Task: estimate the ML-r2SCAN+U result for MnV3O8 (Cm) (at 300 K).
Answer: polycrystalline lattice thermal conductivity (100 nm grain size) 3.42 W m⁻¹ K⁻¹